# Estimates from a network trained on simulations for possibly hypothetical materials (not simulated directly)

ML-r2SCAN meta-GGA run on crystalline Ta3Al on amorphous SiO2 (remark: a learned potential made the glass; this method failed a lab check) finished: eWF = 4.00 eV
ML-r2SCAN+rVV10 run on CH₆N₂ [P2₁/c] finished: electron effective mass m* = 1.03 m_0
ML-r2SCAN with HSE06 band edges run on MgBe₃O₄ [Pmn2₁], Mg antisite on the Be site, under the most favorable growth conditions for the defect (remark: further charges may be stable) finished: formation energy (EF = Eg/2) = 0.75 eV
an ML model of a learned potential run on melt-quenched amorphous As₁₅Ge₁₄Sb₁₃Se₃₀Te₂₈ finished: density (d) = 4.96 g/cc
ML-r2SCAN meta-GGA run on PdFe₈Ir₄ [I4/mmm] finished: ΔHf = -0.09 eV atom⁻¹
ML-r2SCAN meta-GGA run on W (tungsten) [P6₃/mmc], manganese dissolved at low concentration finished: solution energy relative to the elemental solute = 0.63 eV
ML-r2SCAN with HSE06 band edges run on Y₂GeO₅ (yttrium oxyorthogermanate) [C2/c], Ge vacancy (remark: further charges may be stable) finished: trap level Et − Ev (+1/0) = 2.04 eV
ML-r2SCAN+U run on Sr2Fe7O11 [C2/m] finished: mh = 8.5 m_0
ML-r2SCAN meta-GGA run on glassy La₂O₃–ZrO₂–HfO₂ (44.9 mol% La₂O₃, 39.1 mol% ZrO₂, 15.9 mol% HfO₂) (remark: a learned potential made the glass) finished: εs = 25.0
ML-r2SCAN with HSE06 band edges run on YCuO₂ [P6₃/mmc], substitutional Ga impurity at the Cu site (remark: further charges may be stable) finished: trap level Et − Ev (0/-1) = 2.85 eV
ML-r2SCAN with HSE06 band edges run on HfMo₂/AlN(0001) stack (remark: this method failed a lab check) finished: electron barrier height = 3.05 eV
ML-r2SCAN meta-GGA run on Y₂Cr₃Ag₆Ru [Pmc2₁], (1 2 0) surface finished: workfunction = 3.83 eV